Learned estimates of DFT results (not calculations)

With ML-r2SCAN+rVV10, we obtain for a neutral Ag vacancy in AgScTe2 in P-3m1 (Ag-rich) a formation energy E_f of -0.2 eV.

With ML-r2SCAN, we obtain for a neutral O vacancy in Na2Li6CeO6 in R-3 (O-rich) a formation energy E_f of 5.9 eV.

Calculations on neutral V_Ti in CaTi2Os2 in I4/mmm (in the titanium-rich limit) with ML-r2SCAN yield a formation energy E_f of 3.5 eV.

With ML-r2SCAN+rVV10, we obtain for neutral V_C in C13H13N3O in Pc (in the carbon-rich limit) a formation energy E_f of 0.2 eV.

With ML-r2SCAN+U, we obtain for neutral Vac_O in Sn3VO5 in Pmmn (in the oxygen-rich limit) a formation energy E_f of 4.2 eV.

Calculations on a neutral Al vacancy in Mg10AlFe2Rh11 in C2221 (Al-rich) with ML-r2SCAN yield a formation energy E_f of 4.2 eV.

Calculations on neutral V_O in Ba3Sm4O9 in C2/m (in the oxygen-rich limit) with ML-r2SCAN yield a formation energy E_f of 6.4 eV.

Calculations on neutral V_O in hollandite-type BaRu6O12 (in the oxygen-rich limit) with ML-r2SCAN yield a formation energy E_f of 3.3 eV.

With ML-r2SCAN+rVV10, we obtain for neutral V_I in Y5SbI5 in C2/m (in the iodine-rich limit) a formation energy E_f of 3.4 eV.

With ML-r2SCAN+rVV10, we obtain for neutral V_O in LaY3O4 in P6_3/mmc (in the oxygen-rich limit) a formation energy E_f of 6.5 eV.

Calculations on a neutral Ag vacancy in Ba2ScAgTe4 in P2/m (Ag-rich) with ML-r2SCAN+rVV10 yield a formation energy E_f of 0.2 eV.

With ML-r2SCAN, we obtain for a neutral Hf vacancy in Hf8CdCu8Ni4C in Cmc21 (Hf-rich) a formation energy E_f of 3.2 eV.

With ML-r2SCAN+rVV10, we obtain for neutral V_Ga in SrGa2 in P2_1/m (in the gallium-rich limit) a formation energy E_f of 1.5 eV.

With ML-r2SCAN, we obtain for a neutral La vacancy in La2CuIn8 in P4/mmm (La-rich) a formation energy E_f of 2.9 eV.

With ML-r2SCAN, we obtain for neutral V_Co in HfGaMnCo in F-43m (in the cobalt-rich limit) a formation energy E_f of 0.6 eV.

With ML-r2SCAN, we obtain for neutral V_Y in Y4CoTe3 in I4/mmm (in the yttrium-rich limit) a formation energy E_f of 1.8 eV.

Calculations on neutral V_S in LiScHfS4 in Imma (in the sulfur-rich limit) with ML-r2SCAN yield a formation energy E_f of 4.0 eV.

With ML-r2SCAN+rVV10, we obtain for neutral V_Co in Co2RhP3 in Fmmm (in the cobalt-rich limit) a formation energy E_f of 1.4 eV.

Calculations on neutral V_S in Ca6Al2S9 in C2/c (in the sulfur-rich limit) with ML-r2SCAN+rVV10 yield a formation energy E_f of 4.3 eV.

Calculations on neutral V_As in Zn6Sc5As9 in R-3m (in the arsenic-rich limit) with ML-r2SCAN yield a formation energy E_f of 1.9 eV.

Calculations on neutral V_Sc in Ba2ScInS5 in Cmc2_1 (in the scandium-rich limit) with ML-r2SCAN+rVV10 yield a formation energy E_f of 8.5 eV.

With ML-r2SCAN, we obtain for neutral V_Rh in La3Rh7Co8 in Cmmm (in the rhodium-rich limit) a formation energy E_f of 1.1 eV.

Calculations on neutral V_N in Tc4Os4CN in R-3m (in the nitrogen-rich limit) with ML-r2SCAN yield a formation energy E_f of 1.7 eV.

With ML-r2SCAN, we obtain for neutral V_Se in LiInTeSe in I2_12_12_1 (in the selenium-rich limit) a formation energy E_f of 2.5 eV.

With ML-r2SCAN, we obtain for neutral V_S in MgTi2S5 in R-3m (in the sulfur-rich limit) a formation energy E_f of 1.4 eV.

Calculations on neutral V_Zn in BaY3Zn2 in Cmcm (in the zinc-rich limit) with ML-r2SCAN yield a formation energy E_f of 1.2 eV.

With ML-r2SCAN, we obtain for neutral V_Rh in Rh2PdSi3 in P2_1/c (in the rhodium-rich limit) a formation energy E_f of 2.7 eV.

With ML-r2SCAN, we obtain for neutral V_Ti in defect spinel Zn2Ti3O8 (in the titanium-rich limit) a formation energy E_f of 13.9 eV.

Calculations on neutral V_O in SrH(OH) in P4/nmm (in the oxygen-rich limit) with ML-r2SCAN yield a formation energy E_f of 4.3 eV.

With ML-r2SCAN, we obtain for neutral V_Te in LaGaNi2BTe in R-3 (in the tellurium-rich limit) a formation energy E_f of 3.2 eV.

With ML-r2SCAN, we obtain for a neutral O vacancy in Ba2NiMoO6 in I4/m (O-rich) a formation energy E_f of 4.8 eV.

With ML-r2SCAN+rVV10, we obtain for neutral Vac_S in VS3 in P-1 (in the sulfur-rich limit) a formation energy E_f of 0.6 eV.